Values estimated by a neural network for materials that may not exist (not simulated directly).

YAu3Rh2 in I-43m
functional: ML-r2SCAN
real permittivity ε′ at 633 nm: -3.8

ZrAgSn in P4/nmm
functional: ML-r2SCAN
real permittivity ε′ at 633 nm: 5.7

Ca4Mg3Au in P4/mmm
functional: ML-r2SCAN
real permittivity ε′ at 633 nm: -6.5

Ba2PdScO6 in Fm-3m
functional: ML-r2SCAN
real permittivity ε′ at 633 nm: 5.9

CoTi8N4 in C2
functional: ML-r2SCAN
real permittivity ε′ at 633 nm: 2.5

ScCuIn2 in Cmcm
functional: ML-r2SCAN
real permittivity ε′ at 633 nm: -0.4

ordered CuGa1.5Al0.5 in P-4m2
functional: ML-r2SCAN
real permittivity ε′ at 633 nm: -0.1

Ni3Pd in P6_3/mmc
functional: ML-r2SCAN
real permittivity ε′ at 633 nm: -16.1

Pd2NiAs2 in Cmc21
functional: ML-r2SCAN
real permittivity ε′ at 633 nm: -4.5

ZrRhMgAu in Pmmm
functional: ML-r2SCAN
real permittivity ε′ at 633 nm: -0.1

Ba2Tb6Ge15Rh10Au in P-1
functional: ML-r2SCAN
real permittivity ε′ at 633 nm: 3.3

EuBi2Pd5Au2 in Fd-3m
functional: ML-r2SCAN
real permittivity ε′ at 633 nm: -2.2

Ca4GaAs4 in P4_2/nmc
functional: ML-r2SCAN+rVV10
real permittivity ε′ at 633 nm: 7.8

Ba3Mn3Sb4Pd6 in Cmcm
functional: ML-r2SCAN
real permittivity ε′ at 633 nm: 3.3

BaNiGa4 in Pmma
functional: ML-r2SCAN
real permittivity ε′ at 633 nm: -0.9

YScCu4Al2 in P-6m2
functional: ML-r2SCAN
real permittivity ε′ at 633 nm: 0.5